{"compound": "Hf3Zn12MoRu2", "space_group": "F-43m, no. 216", "system": "(111)-oriented surface", "method": "an ML model of the study of adsorption in HSE06+D4 (starting from r²SCAN's structures)", "E_ads of OH (HSE06+D4) [eV]": -1.86}
{"compound": "Ca2MgWO6", "space_group": "P21/c", "system": "Re on W's site", "method": "ML-r²SCAN with HSE06 band edges", "remark": "further charges may be stable", "donor level (0/+) above E_v [eV]": 3.32}